Properties predicted by machine learning for known or invented materials (not simulated directly):

amorphous Sb29Ge15Si3Se53 by ML-r2SCAN+rVV10 (remark: a learned potential made the glass) => density 4.92 g/cm³
a-(TiO₂)₀.₇₃₄(Bi₂O₃)₀.₁₃₃(B₂O₃)₀.₁₃₃ by ML-r2SCAN+rVV10 (remark: a learned potential made the glass) => density 4.96 g/cm³